Au₂In₁₀MgS₁₇ (space group #26) was studied in ML-r²SCAN + spin-orbit coupling, where its CB spin-splitting coefficient α equals 0.1000 eV Å. Within ML-r²SCAN + spin-orbit coupling, CdH₃IMn₂ (space group #227) is found to have a CB spin-splitting coefficient α of 0.0000 eV Å. Within ML-r²SCAN + spin-orbit coupling, CaI₈Pb₂Sr (space group #2) is found to have a CB spin-splitting coefficient α of 0.0000 eV Å. Within ML-r²SCAN + spin-orbit coupling, F₁₂FrLiNp₂ (space group #225) is found to have a CB spin-splitting coefficient α of 0.0000 eV Å. BiWO4F (space group P21/c) was studied in ML-r²SCAN + spin-orbit coupling, where its CB spin-splitting coefficient α equals 0.0000 eV Å. Within ML-r²SCAN + spin-orbit coupling, C₈H₇IO₂Co (space group #2) is found to have a CB spin-splitting coefficient α of 0.0000 eV Å. Within ML-r²SCAN + spin-orbit coupling, B₃O₆Sb (space group #14) is found to have a CB spin-splitting coefficient α of 0.0000 eV Å. Within ML-r²SCAN + spin-orbit coupling, FH₃KO₄P (space group #14) is found to have a CB spin-splitting coefficient α of 0.0000 eV Å. Within ML-r²SCAN + spin-orbit coupling, AuCs₈In₅Tl₆ (space group #6) is found to have a CB spin-splitting coefficient α of 0.4501 eV Å. Within ML-r²SCAN + spin-orbit coupling, Ca₇HgO₁₆Sr₈ (space group #12) is found to have a CB spin-splitting coefficient α of 0.0000 eV Å. Within ML-r²SCAN + spin-orbit coupling, As₃Cs₂ (space group #69) is found to have a CB spin-splitting coefficient α of 0.0000 eV Å. Br₆CsLaPb (space group #163) was studied in ML-r²SCAN + spin-orbit coupling, where its CB spin-splitting coefficient α equals 0.0000 eV Å. Hg3Se2Cl2 (space group C2/c) was studied in ML-r²SCAN + spin-orbit coupling, where its CB spin-splitting coefficient α equals 0.0000 eV Å. Within ML-r²SCAN + spin-orbit coupling, C15H13N3O4 (space group P21) is found to have a CB spin-splitting coefficient α of 0.0211 eV Å. Ba3AcSb2N (space group Immm) was studied in ML-r²SCAN + spin-orbit coupling, where its CB spin-splitting coefficient α equals 0.0000 eV Å. Within ML-r²SCAN + spin-orbit coupling, C₉H₁₃ClN₂O₂ (space group #2) is found to have a CB spin-splitting coefficient α of 0.0000 eV Å. Within ML-r²SCAN + spin-orbit coupling, Sm14OsO24 (space group I4/m) is found to have a CB spin-splitting coefficient α of 0.0000 eV Å. Within ML-r²SCAN + spin-orbit coupling, Li₄N₄RaTl₂ (space group #15) is found to have a CB spin-splitting coefficient α of 0.0000 eV Å. Within ML-r²SCAN + spin-orbit coupling, C₄H₆CdO₆ (space group #2) is found to have a CB spin-splitting coefficient α of 0.0000 eV Å. Within ML-r²SCAN + spin-orbit coupling, RbVCl6 (space group P-1) is found to have a CB spin-splitting coefficient α of 0.0000 eV Å. Within ML-r²SCAN + spin-orbit coupling, C₁₈H₁₆Te₂ (space group #2) is found to have a CB spin-splitting coefficient α of 0.0000 eV Å. Within ML-r²SCAN + spin-orbit coupling, Li₂S₅Sn₂ (space group #15) is found to have a CB spin-splitting coefficient α of 0.0000 eV Å. matlockite-type FISr was studied in ML-r²SCAN + spin-orbit coupling, where its CB spin-splitting coefficient α equals 0.0000 eV Å. Cs3AuIn5 (space group I4/m) was studied in ML-r²SCAN + spin-orbit coupling, where its CB spin-splitting coefficient α equals 0.0000 eV Å. C₂₀H₂₀O₄I₂N₄ (space group #2) was studied in ML-r²SCAN + spin-orbit coupling, where its CB spin-splitting coefficient α equals 0.0000 eV Å. Within ML-r²SCAN + spin-orbit coupling, CsK2LiCl4 (space group Cmcm) is found to have a CB spin-splitting coefficient α of 0.0000 eV Å. Within ML-r²SCAN + spin-orbit coupling, AuInO₄Ra₂ (space group #123) is found to have a CB spin-splitting coefficient α of 0.0000 eV Å. AcTaSe4 (space group I41/amd) was studied in ML-r²SCAN + spin-orbit coupling, where its CB spin-splitting coefficient α equals 0.0000 eV Å. Within ML-r²SCAN + spin-orbit coupling, KMg2Cl5 (space group Cmcm) is found to have a CB spin-splitting coefficient α of 0.0000 eV Å. Li₅O₆Tc (space group #12) was studied in ML-r²SCAN + spin-orbit coupling, where its CB spin-splitting coefficient α equals 0.0000 eV Å. C₆H₈N₆ (space group #15) was studied in ML-r²SCAN + spin-orbit coupling, where its CB spin-splitting coefficient α equals 0.0000 eV Å. SrMg30ZnO32 (space group P42/m) was studied in ML-r²SCAN + spin-orbit coupling, where its CB spin-splitting coefficient α equals 0.0000 eV Å.